| Formula | Space group | System | Theory | Remark | Result |
|---|---|---|---|---|---|
| PrHg(111) grown on gallium arsenide (110) | - | - | ML-r2SCAN+rVV10 | this method failed a lab check | work of separation W_sep 1.72 J m-2 |
| Ca2Be2Zn2Te3Se3 | No. 3 | - | ML-G0W0 with spin-orbit coupling | - | estimated electronic band gap 3.04 eV |
| GaAs0.5625P0.3125Sb0.125/ZnS1−xTex (x = 0.375) heterojunction, strained to AlAs (001) | - | - | ML-HSE06 + spin-orbit coupling | this method failed a lab check | ΔEv (GaAs0.5625P0.3125Sb0.125 relative to ZnS0.625Te0.375) 0.56 eV |
| La10Ga3Sb2Ir15 | No. 38 | - | ML-r2SCAN meta-GGA | - | ΔHf -0.81 eV atom⁻¹ |
| Fe3Te | No. 123 | (100) surface plane | ML-r2SCAN meta-GGA | - | WF 4.25 eV |
| AgYTe2(001) grown on zinc telluride (100), coincidence cell 2 | - | - | ML-r2SCAN+rVV10 | this method failed a lab check | work of separation W_sep 0.62 J m-2 |
| glassy Ge13Si8As25Te54 | - | - | ML-r2SCAN+D3 | a learned potential made the glass | estimated band gap Eg excluding band-tail states 1.07 eV |
| Pm-3m MgPd(110) on Fm-3m YN(100) | - | - | ML-r2SCAN+rVV10 | this method failed a lab check | work of separation W_sep 1.33 J m-2 |
| Pr5Cd3AgBi | No. 65 | - | ML-r2SCAN meta-GGA | - | B0 53 GPa |
| SrCdGeS4 | No. 40 | - | ML-r2SCAN+rVV10, without spin-orbit coupling, over all directions | - | me* 0.55 m₀ |
| Ru3GeH | No. 1 | - | ML-r2SCAN+rVV10 | - | B0 255 GPa |
| Ti | No. 194 | dilute solid solution of tin | ML-r2SCAN meta-GGA | - | heat of solution ΔH_sol from the pure element -1.10 eV |
| amorphous Zr0.9Y0.1O1.95 on SiGe | - | - | ML-r2SCAN with hybrid band edges | a learned potential made the glass; this method failed a lab check | conduction-edge offset (barrier for electrons) 1.56 eV |
| CaNiPtO4 | No. 74 | - | ML-r2SCAN+U | without LO-TO splitting | ω_max(Γ) 627 cm^-1 |
| Cd(NH3)2F2 | C2/m | interstitial F | ML-HSE06 hybrid DFT | further charges may be stable | E(0/-) - E_VBM 1.64 eV |
| HfCo2O | No. 123 | - | ML-r2SCAN meta-GGA | - | ΔHf -1.10 eV atom⁻¹ |